Task: estimate the ML-r2SCAN result for the crystalline Ta₃V/a-ZrO₂ interface, with 7 interfacial O atoms per nm² (remark: a learned potential made the glass; this method failed a lab check).
Answer: EWF 3.91 eV